# Predictions of a model fitted to DFT for real and hypothetical materials

| crystal | method | free energy of segregation to grain boundaries [eV] |
|---|---|---|
| Mg-doped Cu at 650 K | ML-r2SCAN meta-GGA | -0.46 |